ML estimates for possibly hypothetical materials (not calculations)

ML-r2SCAN+rVV10 predicts that P-421m BaSe3(001) deposited on Cm InGa3N4(010) [wurtzite (11-20)] (remark: this method failed a lab check) has a work of separation of 0.86 J/m². ML-r2SCAN+rVV10 gives I4/m Hf5Te4(100) on P42/nmc HfO2(100), fit 3 (remark: this method failed a lab check) a work of separation of 0.92 J/m². ML-r2SCAN+rVV10 gives I4/mmm Cs2HgO2(101) deposited on Fm-3m Cu(111), fit 2 (remark: this method failed a lab check) a work of separation of 0.40 J/m². ML-r2SCAN+rVV10 gives P63/mmc Mg(0001) on P-4m2 Ga2AsP(100) [zincblende (110)] (remark: this method failed a lab check) a work of separation of 1.12 J/m². ML-r2SCAN+rVV10 gives P4/mmm MnIr(101) deposited on R-3m Sb2Te2Se(0001) (remark: this method failed a lab check) a work of separation of 1.38 J/m². ML-r2SCAN+rVV10 predicts that P6/mmm YGa2(11-20) deposited on P3121 AlPO4(0001) (remark: this method failed a lab check) has a work of separation of 1.80 J/m². ML-r2SCAN+rVV10 predicts that Im-3m W(110) deposited on Fd-3m C(100), fit 2 (remark: this method failed a lab check) has a work of separation of 5.48 J/m². ML-r2SCAN+rVV10 gives Fd-3m HfMo2(111) on P21/m TiS3(001) (remark: this method failed a lab check) a work of separation of 3.96 J/m². ML-r2SCAN+rVV10 predicts that Pnma GeS(100) deposited on Fm-3m ThO2(111) (remark: this method failed a lab check) has a work of separation of 0.50 J/m². ML-r2SCAN+rVV10 gives P63/mmc K3Bi(0001) on F-43m ScPdSb(100) (remark: this method failed a lab check) a work of separation of 0.80 J/m². ML-r2SCAN+rVV10 gives P42/mnm RuIn3(101) on F-43m InP(110) (remark: this method failed a lab check) a work of separation of 1.45 J/m². ML-r2SCAN+rVV10 gives Im-3m Fe(110) deposited on Pca21 ZrO2(110), fit 2 (remark: this method failed a lab check) a work of separation of 1.91 J/m².